Estimates for ideal, clean interfaces

According to ML-estimated r2SCAN+rVV10, cubic ZnS(110) with a ZrSi2(010) overlayer (remark: this method failed a lab check: work of separation) has a work of separation of 1.67 J/m2. According to ML-estimated r2SCAN+rVV10, P63/mmc Zn(10-10) on I41/amd LuVO4(100) (remark: this method failed a lab check: work of separation) has a work of separation of 0.51 J/m2. According to ML-estimated r2SCAN+rVV10, the Os(0001)–Si2N2O(110) (sinoite type) interface (remark: this method failed its lab check) has a work of separation of 2.19 J/m2. According to ML-estimated r2SCAN+rVV10, BiOCl(001) with a ZnAl2Se4(001) overlayer has a work of separation of 0.49 J/m2.